These calculated values have been blurred a little, so none is exact.

Result for ML HfSe$_2$ contacted by Au(111) (remark: this method failed a lab check: a barrier's change between two contacts, against spectra), approximate r2SCAN+rVV10 with HSE06 band edges level, Schottky barrier Φ$_n$: about 0.45 eV.
Estimated ΔE$_{seg}$ per defect for the Cu Σ5(310) GB with three O interstitials (sites 1, 2 and 3) (approximate HSE06 (VASP, on a learned potential's structure, coarse mesh)): -1.1 eV.
The lowest total energy found for defects 3.99 Å apart minus that of the nearest pair in the +4 charge state for a vacancy on the O sublattice complexed with a vacancy on the O sublattice in monoclinic HfO$_2$ (P2$_1$/c, monoclinic), according to approximate DFT (r2SCAN), is about -0.5 eV.
Note on Sc substituting for Ga or In at the In$_{0.25}$Ga$_{0.75}$N/GaN(0001) interface (2.85×10¹⁴ cm⁻²) (remark: a nearly equal site gives another shift): change in the band offsets of In$_{0.25}$Ga$_{0.75}$N relative to GaN with approximate hybrid DFT (HSE06) is 0.12 eV.
Property: (-3/-2) defect level below the bottom of the conduction band; system: a vacancy on the Sn sublattice complexed with H at an interstitial site in tetragonal rutile SnO$_2$ (remark: v_Sn–H_i can rearrange into a lower defect); approximate hybrid DFT (HSE06) value: 1.1 eV.
Within the approximate r2SCAN (Ansatz, relaxing) approximation, the ΔE$_{seg}$ per defect for a (10$\bar{1}$1) grain boundary in Ru with S substituted at both the large- and small-volume sites (2× supercell) takes the value about -0.9 eV.
The table lists the approximate PBE0 acceptor ionization energy (-1/0) for substitutional In on the Hf site complexed with substitutional Nb on the Hf site in monoclinic HfO$_2$ (P2$_1$/c, monoclinic) as about 5.1 eV.
The migration barrier within the (0 0 1) plane obtained with approximate hybrid DFT (HSE06) for Fe$_{\mathrm{i}}$ migration in hexagonal BN (neutral, unpaired electrons: 2) is 0.81 eV.
For the metastable (+1/+2) defect level above the top of the valence band of F on O's site next to interstitial H in MgO (Fm-3m), approximate DFT (r2SCAN) yields about 4.02 eV.
[approximate r2SCAN (VASP, relaxed)] The shift in the Schottky barrier for electrons for As substituting for Si in atomic plane 3 of the interface between amorphous Ti$_{0.50}$(Si,Ge)0.50 and Si$_{0.5}$Ge$_{0.5}$ (site 2, coordinated by 2 Ge and 2 Si, sample 12) is about -0.78 eV.
Next is a Σ5(310) grain boundary in Mo with B for its tight atom, where approximate LDA (VASP, on a learned potential's structure, mesh ang: 32) puts the ΔE$_{seg}$ per defect at about -4.05 eV.
When a S substitutional complexed with Ni at an interstitial site in diamond cubic Si (Fd$\bar{3}$m, cubic) is treated with approximate hybrid DFT (HSE06), the (+1/+2) defect level above the top of the valence band is about 0.22 eV.
Going by approximate hybrid DFT (HSE06), the association energy (neutral defects, isolated defects minus complex) for B on Ga's site next to a vacancy of As in zinc-blende GaAs (F-43m) (remark: B_Ga–v_As can rearrange into a lower defect; v_As can rearrange into a lower defect) should be about 0.4 eV.
In approximate DFT (r2SCAN), the maximum saddle-point energy of jumps in which the solute moves associated with vacancy-assisted diffusion of substitutional W on Co sites in hcp Co is 0.94 eV.
For substitutional F on the O site complexed with substitutional Ta on the Hf site in ordered Hf$_{0.5}$Zr$_{0.5}$O$_2$ (Pc, monoclinic, ordered alloy structure), we find the approximate DFT (r2SCAN) lowest total energy found for defects 4.45 Å apart minus that of the nearest pair in the +2 charge state to be about -0.2 eV.
Method: approximate DFT (r2SCAN); property: lowest total energy found for defects 4.5 Å apart minus that of the nearest pair in the 0 charge state; structure: N on O's site next to Ti on Ga's site in β-Ga2O3 (C2/m); value: 0.6 eV.
Using approximate hybrid DFT (HSE06), we find that the migration barrier along [0 1 0] for Br migration by the interstitial mechanism in InGaZnO4 (P2/m, ordered crystalline, charge +1) is 0.7 eV.
The approximate DFT (r2SCAN) prediction for the segregation energy from bulk Al$_{0.5}$Ga$_{0.5}$As of the Sb-on-As substitutional defect at the interface of Al$_{0.5}$Ga$_{0.5}$As on (001)-oriented GaAs (1.56×10¹⁴ cm⁻²) is -0.14 eV.
